Values estimated by a neural network for real and hypothetical materials (not simulated directly).

Within ML-r2SCAN+U, orthorhombic Cs3Fe4O16TaTi3 (Fdd2, no. 43) is found to have an electron effective mass of 11.6 m₀.
Within ML-r2SCAN+rVV10, monoclinic K2Sc2Se6U (C2/m, no. 12) is found to have an electron effective mass of 7.8 m₀.
P7H10B2O5 (P-1) was studied in ML-r2SCAN+rVV10, where its electron effective mass equals 2.75 m₀.
orthorhombic I2O10TeZr (Cmc2_1, no. 36) was studied in ML-DFT (r2SCAN), where its electron effective mass equals 1.06 m₀.